Compound & Symmetry & Theory & R(550 nm) [%] \\
\hline
Sn$_3$PS$_2$ & #164 & ML-r²SCAN & 60 \\
Zr$_5$Nb & #65 & ML-r²SCAN & 52 \\
La$_2$HfMnGa$_6$Sn$_8$ & #8 & ML-r²SCAN & 66 \\
CoNi$_2$Cu$_4$ & #139 & ML-r²SCAN & 63 \\
Zr$_4$InCo$_2$Ni & #119 & ML-r²SCAN & 50 \\
K2Tb & I4/mmm & ML-r²SCAN & 58 \\
Mg$_{10}$MnGe$_5$Pd$_2$Ru$_3$ & #156 & ML-r²SCAN & 50 \\
Sr$_{21}$In$_2$Ga$_6$Ag$_6$Pd$_3$ & #166 & ML-r²SCAN & 54 \\
Ta$_2$Mn$_{24}$Al$_3$VGa$_6$ & #71 & ML-r²SCAN & 53 \\
YCoGa$_3$Ge & #107 & ML-r²SCAN & 55 \\
Mg$_8$Pt$_2$Sn & #12 & ML-r²SCAN & 70 \\
Pt$_2$AgAu$_3$ & #63 & ML-r²SCAN+rVV10 & 58 \\
Al3Ag7Au2 & I4/mmm & ML-r²SCAN & 67 \\
La$_3$Cr$_2$B$_2$N$_3$ & #139 & ML-r²SCAN & 40 \\
TaNb$_2$Re$_6$ & #21 & ML-r²SCAN & 60 \\
Zn$_8$Ni$_2$IrSb$_4$ & #121 & ML-r²SCAN & 51 \\
BaSr7Ca24Au16 & P63mc & ML-r²SCAN & 70 \\
Ni$_2$As$_8$Sb & #12 & ML-r²SCAN & 58 \\
LiMn$_2$Sn & #139 & ML-r²SCAN & 48 \\
Ti12Te9C4S3 & P21/m & ML-r²SCAN & 40 \\
YCo$_4$ZnAl$_2$ & #166 & ML-r²SCAN & 56 \\
Y$_4$Ni$_3$Ga & #25 & ML-r²SCAN & 56 \\
TiAgAl & Cmcm & ML-r²SCAN & 55 \\
La$_6$BAl$_2$ & #225 & ML-r²SCAN & 60 \\